# Properties predicted by machine learning for possibly hypothetical materials (not first-principles results)

[ML-r²SCAN] monoclinic Na2Mg3F8(1 0 -1) surface [C2/m]: E_vac − E_VBM = 8.3 eV
[ML-r2SCAN+rVV10] monoclinic Li5S8(1 1 -1) surface [C2/m]: E_vac − E_VBM = 5.0 eV
[ML-r²SCAN] CsF [Pm-3m], (100) surface: E_vac − E_VBM = 5.6 eV
[ML-r²SCAN] Bi2MnO4 [Imm2], (152) surface: E_vac − E_VBM = 3.7 eV
[ML-r2SCAN+U] rhombohedral AgCuFeCrO4(10-14) surface [R3m]: E_vac − E_VBM = 4.8 eV
[ML-r2SCAN+D4] trigonal Bi2Ge2S5(0001) surface [P-3m1]: E_vac − E_VBM = 6.0 eV
[ML-r²SCAN] orthorhombic Sr2VN3(0 1 0) surface [Cmce]: E_vac − E_VBM = 2.4 eV
[ML-r²SCAN] Nd2Si2O7 [P21/c], (10-1) surface (remark: 4f levels left out): E_vac − E_VBM = 6.0 eV
[ML-r2SCAN+rVV10] tetragonal RbCuCoO2(0 0 1) surface [P-42_1m]: E_vac − E_VBM = 1.3 eV
[ML-r2SCAN+U] rhombohedral Cs4CdP2(10-11) surface [R-3m]: E_vac − E_VBM = 2.0 eV
[ML-r²SCAN] orthorhombic BiAcO3(1 0 0) surface [Pnma]: E_vac − E_VBM = 4.8 eV
[ML-r²SCAN] monoclinic Cd2Sn2SbAs3(0 0 1) surface [C2]: E_vac − E_VBM = 4.7 eV
[ML-r²SCAN] monoclinic BaBe(BF4)F3(0 0 1) surface [P2_1]: E_vac − E_VBM = 9.8 eV
[ML-r²SCAN] cubic B6PoO12(1 0 0) surface [Pa-3]: E_vac − E_VBM = 7.8 eV
[ML-r²SCAN] triclinic Ca2Pd(PO4)2(0 0 1) surface [P-1]: E_vac − E_VBM = 6.5 eV
[ML-r2SCAN+rVV10] CoPSe [Pca21], (010) surface: E_vac − E_VBM = 5.4 eV
[ML-r2SCAN+rVV10] monoclinic GaBN2(1 0 1) surface [Pm]: E_vac − E_VBM = 5.9 eV
[ML-r²SCAN] triclinic K7CdAl8O15N(0 1 1) surface [P-1]: E_vac − E_VBM = 3.2 eV
[ML-r2SCAN+U] BeZn3Fe8O16 [I-42d], (001) surface: E_vac − E_VBM = 5.8 eV
[ML-r2SCAN+rVV10] monoclinic Tl2Ga6SnTe12(1 0 2) surface [P2_1]: E_vac − E_VBM = 5.2 eV
[ML-r2SCAN+rVV10] MnZrS4 [P21/c], (11-1) surface: E_vac − E_VBM = 6.2 eV
[ML-r²SCAN] monoclinic trizinc divanadate (Zn3V2O8) [P2_1/c], (1 1 -1) facet: E_vac − E_VBM = 7.5 eV
[ML-r²SCAN] orthorhombic P2N2(0 0 1) surface [Pbca]: E_vac − E_VBM = 7.0 eV
[ML-r²SCAN] orthorhombic NaCa3SiS3(1 0 0) surface [Pca2_1]: E_vac − E_VBM = 3.5 eV
[ML-r2SCAN+rVV10] orthorhombic Tb2Tl6Se3S3(0 0 1) surface [Pmma] (remark: 4f levels left out): E_vac − E_VBM = 4.4 eV
[ML-r²SCAN] tetragonal K2CaCl4(1 1 6) surface [I4_1/acd]: E_vac − E_VBM = 6.6 eV
[ML-r2SCAN+rVV10] monoclinic K2GeSe2(3 1 -1) surface [P2_1/m]: E_vac − E_VBM = 3.7 eV
[ML-r²SCAN] rhombohedral Sr3Be2Cd3Se8(11-20) surface [R3m]: E_vac − E_VBM = 5.2 eV
[ML-r2SCAN+rVV10] orthorhombic MgBa2Se2Te(1 0 0) surface [Imm2]: E_vac − E_VBM = 4.8 eV
[ML-r2SCAN+rVV10] RuS2 [P63/mmc], (0001) surface: E_vac − E_VBM = 5.6 eV
[ML-r²SCAN] tetragonal cadmium gallium oxide (CdGa2O4) [I-42d], (1 0 1) facet: E_vac − E_VBM = 6.5 eV
[ML-r²SCAN] triclinic In2MoO5(-1 1 1) surface [P1]: E_vac − E_VBM = 5.2 eV